A fitted model's guesses for possibly hypothetical materials (not simulated directly):

ZnSe(100) [F-43m] on top of BaHI(001) [P4/nmm]; ML-r2SCAN+rVV10 (remark: this method failed a lab check); ideal work of separation 0.41 J/m²